Estimates for ideal, clean interfaces

compound, functional, remark, work of separation [J/m²]
trigonal CaMg2Bi2(0001) covered by fcc gold(100), ML-predicted r2SCAN+rVV10, this method failed a lab check: work of separation, 1.6
P-62m TaN(11-20) on Pm-3m PrHg(100), ML-predicted r2SCAN+rVV10, -, 3.1